Properties predicted by machine learning (not calculations)

Calculations on LaNi9Zn2 (space group #127) with ML-r²SCAN yield a Drude plasma energy ħΩ_p of 3.2 eV. With ML-r²SCAN, we obtain for La3SnN4F (space group Pnma) a m_h* of 1.5 mₑ. With ML-r2SCAN with HSE06 band edges, we obtain for a vanadium-on-Te antisite in BaV2TeO8 (space group #14) (remark: further charges may be stable) a charge-state transition level (+1/0) referenced to the VBM of 1.6 eV. Calculations on Nb2Ag4SeS11 (space group #156) with ML-r2SCAN+rVV10 yield a bulk modulus K of 33 GPa.